Machine-learning estimates, not calculations

c-Si, Co_i-Ni_i pair
functional: ML-predicted HSE06
neutral-state association energy: 0.18 eV

InGaZnO4 (P2/m), As on Ga's site next to Y on In's site, an ordered alloy
functional: ML-HSE06
pair binding energy (As_Ga(+2) + Y_In(0) → As_Ga–Y_In(+2)): 0.09 eV

hexagonal La2O3 (P-3m1), In_La-V_O complex
functional: surrogate HSE06
energy released by the reaction In_La(-2) + v_O(0) → In_La–v_O(-2): 0.69 eV

monoclinic ZrO2 (P21/c), arsenic on the oxygen site paired with yttrium replacing a zirconium atom
functional: ML-predicted HSE06
energy gain upon As_O(+5) + Y_Zr(-1) → As_O–Y_Zr(+4): 1.31 eV

4H-SiC (P63mc), complex of Sn replacing a C atom and the Si vacancy
functional: surrogate HSE06
binding energy of the -2 complex: 4.16 eV

α-quartz SiO2, nearest-neighbor pair of interstitial H and Y on the Si site
functional: ML-estimated HSE06
binding energy of the complex formed via Y_Si(0) + H_i(+1) → Y_Si–H_i(+1): 1.35 eV

wurtzite GaN, Sc substituting for Ga immediately neighbouring the W-on-Ga substitution
functional: ML-predicted HSE06
binding energy of the pair in charge state +3: 0.08 eV

monoclinic HfO2, nearest-neighbor pair of a H_i interstitial and As in place of one O atom
functional: ML-predicted HSE06
binding energy of the +8 complex: -1.31 eV

α-Al2O3 (R-3c), Ga-on-Al substitution with the Li-on-Al substitution as its nearest neighbour
functional: ML-HSE06
binding energy of the complex formed via Ga_Al(0) + Li_Al(0) → Ga_Al–Li_Al(0): 0.09 eV

MgO (Fm-3m), nearest-neighbor pair of a Mn_Mg substitution and Li at a Mg site
functional: ML-HSE06
binding energy, neutral complex from neutral partners: 2.58 eV

wurtzite AlN, Y replacing an Al atom paired with a Na interstitial
functional: surrogate HSE06
pair binding energy (Y_Al(0) + Na_i(+1) → Y_Al–Na_i(+1)): 0.19 eV

Si2N2O (Cmc21), nearest-neighbour configuration of F substituting for O and the Fe_Si substitutional defect
functional: ML-estimated HSE06
energy lowering upon pairing, F_O(-1) + Fe_Si(-2) → F_O–Fe_Si(-3): -0.43 eV

2H-WSe2 (P63/mmc), Ga occupying one W site next to a single O interstitial
functional: ML-predicted HSE06
binding energy of the 0 complex: 0.43 eV

zinc-blende SiGe (F-43m), Ca on Ge's site next to interstitial H, an ordered alloy
functional: surrogate HSE06
binding energy (positive if they attract) (Fermi level at the valence band's top): 1.08 eV

wurtzite ZnO, extra Be atom between lattice sites and a single Zn vacancy side by side
functional: ML-estimated HSE06
binding energy evaluated at the valence band's top: 2.14 eV

β-Ga2O3 (C2/m), chlorine on the oxygen site paired with lutetium on the gallium site
functional: ML-HSE06
binding energy for Cl_O(+1) + Lu_Ga(0) → Cl_O–Lu_Ga(+1): -0.18 eV